Rough figures, taken from calculations and perturbed at random

| Compound | Symmetry | Case | Method | Remark | Result |
|---|---|---|---|---|---|
| HfO2 | Pca21 | Ti substituting for Hf | approximate HSE06 | - | thermodynamic charge transition level (+1/0) from the valence band 0.79 eV |
| wurtzite AlN | - | vacancy on the N site | approximate HSE06 | - | transition level above valence band (+1/0) 3.97 eV |
| monoclinic ZrO2 | - | nearest-neighbor pair of titanium on the zirconium site and a gallium atom occupying a zirconium site | approximate HSE06 | - | ε(-2/-3) referenced to the valence band edge 5.7 eV |
| zinc-blende ZnSe | - | nearest-neighbor pair of a vacancy on the zinc site and a chlorine atom occupying a selenium site | approximate HSE06 | the host may rearrange around Cl_Se–v_Zn(+1) | +1/-1 level relative to the VBM 0.04 eV |
| rock-salt MgO | - | Li_Mg substitutional defect as a nearest neighbour of the Li_Mg substitutional defect | approximate HSE06 | - | location of ε(0/-1) above the valence band edge 0.61 eV |
| zincite (ZnO) | - | F on O's site next to N on O's site | approximate HSE06 | F_O–N_O(+5) has rearranged away from the named sites; F_O–N_O(+5) may not be converged | transition level above valence band (+5/+1) -0.51 eV |
| HfZrO4 | Pc | vacant hafnium site beside tantalum substituting for hafnium, an ordered alloy | approximate HSE06 | Ta_Hf–v_Hf(-4) may not be converged; Ta_Hf–v_Hf(-5) may not be converged | -4/-5 level, VBM-referenced 5.35 eV |
| β-Ga2O3 | C2/m | complex of a Fe atom occupying a Ga site and N substituting for O | approximate HSE06 | the host may rearrange around Fe_Ga–N_O(+4); Fe_Ga–N_O(+4) may not be converged; Fe_Ga–N_O(+2) has rearranged away from the named sites; the host may rearrange around Fe_Ga–N_O(+2) | ε(+4/+2) − E_V 0.89 eV |